MgSnF4 [Cmce]
functional: ML-r2SCAN
Debye temperature of the mean phonon frequency: 481 K

HgRu [Pm-3m]
functional: ML-r2SCAN
reflectance (dip in reflectance): 51.5 %

Ni2Ga2O5 [C2/m], temp. 300 K
functional: ML-r2SCAN+U
lattice thermal diffusivity: 5.7 mm²/s

Sc2RhAu4In [R-3m]
functional: ML-r2SCAN
reflectance (633 nm): 56.0 %

Sc2IrAg [P4/mmm]
functional: ML-r2SCAN
cohesive energy with spin-orbit coupling: 5.05 eV/atom

ordered Zn0.2Mg0.8Te [R3m]
functional: ML-r2SCAN+rVV10 and r2SCAN
largest longitudinal d: 3.3 pC/N

Co2Ta9Se6 [P-62m]
functional: ML-r2SCAN
elastic constant (C13): 68 GPa

NaBeP3O9 [P2_12_12_1]
functional: ML-r2SCAN
Debye temperature: 524 K